Within ML-HSE06 hybrid DFT, KEu2Br5 [I4/mcm] is found to have an ion-clamped dielectric constant of 3.34.
Within ML-r2SCAN+U and HSE06, HfTaMo₂IrO₁₀ [P4₂nm] is found to have an ion-clamped dielectric constant of 6.80.
LaGa₃HSO₄ [P2₁] was studied in ML-GGA-PBEsol, where its ion-clamped dielectric constant equals 4.83.
Within ML-r2SCAN meta-GGA, Ba₄LaTaO₈ [P2₁] is found to have an ion-clamped dielectric constant of 4.02.
Within ML-HSE06 hybrid DFT, Zn₄CoSn₃P₁₆O₄₈ [P1] is found to have an ion-clamped dielectric constant of 2.70.
Within ML-HSE06 hybrid DFT, Sr₃Ca₆Zn₂Si₂As₁₀ [I4̄2d] is found to have an ion-clamped dielectric constant of 8.7.
Within ML-r2SCAN meta-GGA, CuC₅N₂H₅I [P1̄] is found to have an electronic part of the relative permittivity at the r²SCAN level of 4.04.
Within ML-HSE06 hybrid DFT, SFrF6 [R-3] is found to have an ion-clamped dielectric constant of 2.11.
Within ML-r2SCAN meta-GGA, AcYO₂Te [I4mm] is found to have an electronic part of the relative permittivity at the r²SCAN level of 5.99.
Within ML-r2SCAN and r2SCAN+rVV10, La₆UO₁₂ [R3̄] is found to have an ion-clamped dielectric constant of 4.23.
Ca₂As₂O₇ [P1̄] was studied in ML-r2SCAN meta-GGA, where its electronic part of the relative permittivity at the r²SCAN level equals 3.10.
Within ML-HSE06, on the structure from r2SCAN+U, Li₂MgTiO₄ [P2/m] is found to have an optical dielectric constant ε∞ calculated with HSE06 of 3.86.
Ca11Si9As16 [P1] was studied in ML-r2SCAN meta-GGA, where its electronic part of the relative permittivity at the r²SCAN level equals 9.8.
Rb2CsI3 [Pnma] was studied in ML-r2SCAN and r2SCAN+rVV10, where its ion-clamped dielectric constant equals 2.78.
Within ML-r2SCAN+U and HSE06, ZnMnF₄ [Cmmm] is found to have an ion-clamped dielectric constant of 2.27.
CaSnS2 [Pmn21] was studied in ML-r2SCAN meta-GGA, where its ion-clamped dielectric constant equals 10.7.